Approximate values from a learned model for real and hypothetical materials (not first-principles results).

We ran ML-r2SCAN on TiAg15 (P4/mmm) and found that its plasma energy is 4.7 eV.
We ran ML-HSE06 on SrCuAtO4 (C2/c, monoclinic) and found that its predicted energy gap is 1.8 eV.
When SrRh2B2 (I4/mmm, tetragonal) is calculated with ML-r2SCAN, the direction-averaged coefficient of linear thermal expansion (CLTE) at 300 K is 9 ppm/°C.
We ran ML-r2SCAN on zinc oxide (10-10) covered by zirconium carbide and found that its specific interfacial energy is -1.4 J/m^2.